Within ML-r2SCAN with HSE06's shift, a-Si<sub>25.3</sub>B<sub>13</sub>O<sub>45.1</sub>N<sub>16.7</sub> (remark: a learned potential made the glass; this method failed a lab check) is found to have an estimated Tauc gap of 5.56 eV. amorphous Al77La14Y9 oxynitride with 50% N was studied in ML-r2SCAN with HSE06's shift (remark: a learned potential made the glass; this method failed a lab check), where its estimated Tauc gap equals 4.14 eV. a-(Hf<sub>0.85</sub>Ge<sub>0.15</sub>)O<sub>2</sub> was studied in ML-r2SCAN with HSE06's shift (remark: a learned potential made the glass; this method failed a lab check), where its estimated Tauc gap equals 5.34 eV. Within ML-r2SCAN with HSE06's shift, a-Se-Si-Mg (41 at.% Si and 7 at.% Mg, balance Se) (remark: a learned potential made the glass; this method failed a lab check) is found to have an estimated Tauc gap of 2.30 eV. Within ML-r2SCAN with HSE06's shift, a-Si<sub>25.2</sub>La<sub>7.6</sub>Zr<sub>5.3</sub>O<sub>40.2</sub>N<sub>21.6</sub> (remark: a learned potential made the glass; this method failed a lab check) is found to have an estimated Tauc gap of 4.13 eV. a-Si-Al-La-O (cation ratio Si:Al:La = 59:34:7) was studied in ML-r2SCAN with HSE06's shift (remark: a learned potential made the glass; this method failed a lab check), where its estimated Tauc gap equals 6.68 eV. amorphous Al64La21Hf15 oxynitride with 46% N was studied in ML-r2SCAN with HSE06's shift (remark: a learned potential made the glass; this method failed a lab check), where its estimated Tauc gap equals 3.96 eV. a-Ga-Zr-O (cation ratio Ga:Zr = 59:41) was studied in ML-r2SCAN with HSE06's shift (remark: a learned potential made the glass; this method failed a lab check), where its estimated Tauc gap equals 4.76 eV. amorphous Si42B32Fe18Zr8 oxide was studied in ML-r2SCAN with HSE06's shift (remark: a learned potential made the glass; this method failed a lab check), where its estimated Tauc gap equals 5.04 eV. a-Hf<sub>36.6</sub>Si<sub>2.3</sub>O<sub>27.5</sub>N<sub>33.6</sub> was studied in ML-r2SCAN with HSE06's shift (remark: a learned potential made the glass; this method failed a lab check), where its estimated Tauc gap equals 3.19 eV. a-Al-Ti-Si-P-O (cation ratio Al:Ti:Si:P = 31:30:28:11) was studied in ML-r2SCAN with HSE06's shift (remark: a learned potential made the glass; this method failed a lab check), where its estimated Tauc gap equals 4.49 eV. Within ML-r2SCAN with HSE06's shift, amorphous Al4S60Te36 (remark: a learned potential made the glass; this method failed a lab check) is found to have an estimated Tauc gap of 0.87 eV.